Estimated by a model fitted to DFT

{"compound": "rutile TiO2", "space_group": "P42/mnm", "system": "Se on O's site next to interstitial N", "method": "ML-estimated HSE06", "remark": "shallow levels aren't counted", "E(5+/4+) - E_VBM [eV]": 0.8}
{"compound": "2H-molybdenum disulfide", "space_group": "P6₃/mmc", "system": "Te incorporated on the S sublattice adjacent to Al incorporated on the Mo sublattice (Te_S–Al_Mo)", "method": "ML-HSE06", "binding energy E_b (positive if bound) for Al_Mo (q = -1) + Te_S (q = 0) -> (Al_Mo–Te_S) (q = -1) [eV]": 0.38}
{"compound": "c-silicon", "system": "substitutional Sn adjacent to substitutional Au (Sn_Si–Au_Si)", "method": "ML-estimated HSE06", "binding energy E_b (positive if bound) for Au_Si (q = 0) + Sn_Si (q = 0) -> (Au_Si–Sn_Si) (q = 0) [eV]": 0.22}
{"compound": "alpha-quartz silica", "space_group": "P3₂21", "system": "Sr incorporated on the Si sublattice adjacent to Ge incorporated on the Si sublattice (Sr_Si–Ge_Si)", "method": "ML-estimated HSE06", "binding energy E_b (positive if bound) for Fermi energy at the conduction band edge [eV]": -0.54}
{"compound": "θ-alumina", "system": "Mn interstitial migration, net charge +4", "method": "ML-predicted r²SCAN", "migration barrier [eV]": 1.62}
{"compound": "monoclinic ZrO2", "space_group": "P21/c", "system": "La on Zr's site next to Mn on Zr's site", "method": "ML-predicted HSE06", "remark": "shallow levels aren't counted", "E(2+/+) - E_VBM [eV]": 0.37}
{"compound": "HZO (HfZrO₄)", "space_group": "Pc", "system": "Lu incorporated on the Zr sublattice adjacent to La incorporated on the Zr sublattice (Lu_Zr–La_Zr), long-range-ordered alloy", "method": "ML-estimated HSE06", "remark": "shallow levels aren't counted", "E(+/0) - E_VBM [eV]": 0.61}
{"compound": "monoclinic hafnium oxide", "space_group": "P2₁/c", "system": "Re incorporated on the Hf sublattice adjacent to In incorporated on the Hf sublattice (Re_Hf–In_Hf)", "method": "ML-predicted HSE06", "remark": "shallow levels aren't counted", "E(−/2−) - E_VBM [eV]": 5.05}